# Learned estimates of DFT results for real and hypothetical materials (not calculations)

With ML-r²SCAN+rVV10, we obtain for C14H17Br3O4 [P-1] a hole density-of-states effective mass of 9.2 mₑ.
With ML-r2SCAN, we obtain for CaTiO3 [Pm-3m] a hole density-of-states effective mass of 5.2 mₑ.